Surrogate-model predictions for known or invented materials (not first-principles results).

When CuAuB2Se4 in #82 is calculated with ML-r2SCAN+rVV10, the CBM effective mass is 0.17 m_0. When Fr2PdBr5 in #123 is calculated with ML-r2SCAN+rVV10, the CBM effective mass is 0.24 m_0. We ran ML-r2SCAN+rVV10 on Cs2ZnSnCl6 in #1 and found that its CBM effective mass is 0.9 m_0. When Cs3Pb2US6 in #12 is calculated with ML-r2SCAN+rVV10, the CBM effective mass is 12 m_0. When Ba3PbTi2O9 in #164 is calculated with ML-r2SCAN, the CBM effective mass is 0.7 m_0. We ran ML-r2SCAN+U on Li4VBr6F in Cm and found that its CBM effective mass is 21 m_0. We ran ML-r2SCAN on PoO2 in #125 and found that its CBM effective mass is 0.3 m_0. We ran ML-r2SCAN+rVV10 on NaK2Cu3P2 in R-3m and found that its CBM effective mass is 0.3 m_0. When (PH4)2ReCl6 in Fm-3m is calculated with ML-r2SCAN+rVV10, the CBM effective mass is 4 m_0. When PaHTe2 in #160 is calculated with ML-r2SCAN, the CBM effective mass is 5 m_0. We ran ML-r2SCAN+rVV10 on Ca8AlSn2Sb9 in #9 and found that its CBM effective mass is 0.4 m_0. When AuTeH4 in #61 is calculated with ML-r2SCAN+rVV10, the CBM effective mass is 0.4 m_0.